Output of a DFT surrogate

With ML-DFT (r2SCAN), we obtain for MnSi3Sr4 (Pmm2) an interband imaginary permittivity ε″ at 1.5 eV of 10.6.